ML-r2SCAN with HSE06 band edges gives the Ge(110)–CuS interface (remark: this method failed a lab check) an electron injection barrier of 0.50 eV.